Estimates, from a fitted model

ML-estimated band gap E_g [eV]
Er0.1Lu0.9O4V (I41/amd) | 3.75
Ta₃Gd₃N₈ | 1.30
orthorhombic Ho₂CaS₄ (#62) | 2.92
In0.8GaBi0.2S3 | 2.43
Cd0.39Mg0.61Se (P63mc) | 3.01
Ca0.74Sr0.26MgZnN2 | 2.46
La0.25Y0.75ZnAsO (P4/nmm) | 1.70
Ba₃Ag₁.₉Cu₀.₁Sn₂S₈ | 2.12
VBaSeF | 1.28
FeSbSe | 0.26
K₂CsBS₃ | 3.57
Zn₀.₉₉Be₀.₀₁Te | 2.33
PbHfS₀.₉O₂.₁ | 2.28
Al₀.₅₄Ga₀.₄₆N | 4.63
SnCo₂LaK₅S₈ | 1.76
HgAg₆YRbS₆ | 1.66
Ir2Se3 | 0.88
GaNaCs₂Br₆ | 3.75
CePSe₄Br | 1.89
CuAlSe0.1Te1.9 | 2.14
Fe₀.₃₂P₂Se₀.₅S₃.₅ | 2.03
SrLiN | 1.41
Mn₄N₂O₀.₀₆I₂.₉₄ | 2.21
V₁.₈₄Co₀.₁₆O₅ | 1.60